Calculated results with some random noise added

Formula & Space group & System & Functional & Association energy for (La$_{Al}$-V$_{O}$)$^{0}$ from La$_{Al}^{0}$ + V$_{O}^{0}$ (energy released on pairing) [eV] \\
\hline
α-Al2O3 & R-3c & La on Al's site next to a vacancy of O & approximate DFT-HSE06 & 1.17 \\